Machine-learning estimates, not calculations

With estimated HSE06 hybrid DFT, we obtain for a complex of nickel substituting for aluminum and lithium in an interstitial position in sapphire (aluminium oxide) a complex binding energy (Ni_Al[1+] + Liᵢ[1+] → (Ni_Al–Liᵢ)[2+], energy cost of separating the pair) of -0.28 eV.
With ML-estimated HSE06 hybrid DFT, we obtain for a complex of niobium substituting for gallium and strontium substituting for gallium in IGZO in P2/m (long-range-ordered alloy) a complex binding energy (Nb_Ga[2+] + Sr_Ga[1−] → (Nb_Ga–Sr_Ga)[1+], energy cost of separating the pair) of 0.84 eV.
With ML-predicted HSE06 hybrid DFT, we obtain for a complex of beryllium substituting for silicon and sulfur substituting for silicon in 4H-silicon carbide in P6₃mc a complex binding energy (Fermi level at the valence band maximum, energy cost of separating the pair) of 0.88 eV.
With ML-predicted HSE06 hybrid DFT, we obtain for Mn on Hf's site next to interstitial C in HfSiO4 in I41/amd (remark: shallow levels aren't counted) a (1−/0) defect level above the top of the valence band of 3.86 eV.